compound; symmetry; system; method; work function [eV]
Ba6GaSn2; Pnnm; (101) surface; ML-DFT (r2SCAN); 2.4